Calculated results with some random noise added

[approximate HSE06] monoclinic HfO2 in P21/c, Si on Hf's site next to interstitial Li: pair binding energy for a Fermi level at mid-gap = 1.19 eV
[approximate HSE06] α-quartz SiO2 in P3221, nearest-neighbour configuration of As on the Si sublattice and the Si vacancy (remark: As_Si–v_Si(-1) has rearranged away from the named sites; the host may rearrange around As_Si–v_Si(-1); the host may rearrange around v_Si(-2)): binding energy (positive if they attract) (As_Si(+1) + v_Si(-2) → As_Si–v_Si(-1)) = 3.96 eV